Estimated by a model fitted to DFT

β-Si3N4, silicon–calcium complex (SiN–CaSi); ML-predicted hybrid DFT (HSE06) (remark: shallow levels aren't counted); transition level ε(3+/+) measured from the VBM: 1.38 eV
ferroelectric orthorhombic HfO2, beryllium–arsenic complex (Be_i–As_O); ML-hybrid DFT (HSE06) (remark: shallow levels aren't counted); transition level ε(7+/5+) measured from the VBM: 1.36 eV
diamond cubic Si (space group Fd-3m, cubic), lithium–germanium complex (LiSi–GeSi); surrogate hybrid DFT (HSE06) (remark: shallow levels aren't counted); transition level ε(+/0) measured from the VBM: 0.11 eV
monoclinic ZrO2 (space group P2_1/c, monoclinic), potassium–indium complex (K_i–In_Zr); ML-hybrid DFT (HSE06) (remark: shallow levels aren't counted); transition level ε(0/2-) measured from the VBM: 5.16 eV
2H-MoS2 (space group P63/mmc), Ta on Mo's site next to Ta on Mo's site; surrogate hybrid DFT (HSE06) (remark: shallow levels aren't counted); transition level ε(-/2-) measured from the VBM: 0.36 eV
cubic Sc2O3 (space group Ia-3), Re on Sc's site next to Sr on Sc's site; ML-hybrid DFT (HSE06) (remark: shallow levels aren't counted); transition level ε(-/2-) measured from the VBM: 5.35 eV
HfSiO4 (space group I41/amd), Zn on Si's site next to a vacancy of Hf; ML-predicted hybrid DFT (HSE06) (remark: shallow levels aren't counted); transition level ε(0/-) measured from the VBM: 1.73 eV
Ge-I, oxygen–beryllium complex (O_i–Be_i); ML-hybrid DFT (HSE06) (remark: shallow levels aren't counted); transition level ε(2+/0) measured from the VBM: 0.34 eV
zinc-blende Si0.5Ge0.5, sodium–platinum complex (Na_i–Pt_Ge), an ordered alloy; surrogate hybrid DFT (HSE06) (remark: shallow levels aren't counted); transition level ε(+/0) measured from the VBM: 0.36 eV
alpha-Al2O3 (space group R-3c, rhombohedral), iron–beryllium complex (FeAl–BeAl); surrogate hybrid DFT (HSE06) (remark: shallow levels aren't counted); transition level ε(0/-) measured from the VBM: 1.71 eV
wurtzite GaN (space group P6_3mc, hexagonal), strontium–iron complex (SrGa–FeGa); surrogate hybrid DFT (HSE06) (remark: shallow levels aren't counted); transition level ε(0/-) measured from the VBM: 0.92 eV
tetragonal SrTiO3 (space group I4/mcm, tetragonal), tantalum–scandium complex (TaSr–ScTi); estimated hybrid DFT (HSE06) (remark: shallow levels aren't counted); transition level ε(2+/+) measured from the VBM: 2.83 eV
alpha-quartz GeO2 (space group P3_121, trigonal), oxygen–titanium complex (O_i–Ti_Ge); ML-estimated hybrid DFT (HSE06) (remark: shallow levels aren't counted); transition level ε(2+/+) measured from the VBM: 0.59 eV
2H-AlN, vacancy–strontium complex (VAl–SrAl); surrogate hybrid DFT (HSE06) (remark: shallow levels aren't counted); transition level ε(2-/3-) measured from the VBM: 2.9 eV
BN (space group F-43m, cubic), silicon–chlorine complex (SiN–ClN); ML-hybrid DFT (HSE06) (remark: shallow levels aren't counted); transition level ε(+/-) measured from the VBM: 5.43 eV
ordered Hf0.5Zr0.5O2 (space group Pc, monoclinic), nitrogen–bromine complex (NO–BrO), an ordered alloy; ML-hybrid DFT (HSE06) (remark: shallow levels aren't counted); transition level ε(2+/0) measured from the VBM: 1.95 eV